Formula, Space group, Method, Result
Ca2GaSnN3, "P2_1/m, No. 11", ML-r2SCAN, ΔE_f -0.72 eV per atom
LaInO3, "R-3c, No. 167", ML-r2SCAN, high-frequency dielectric constant 4.50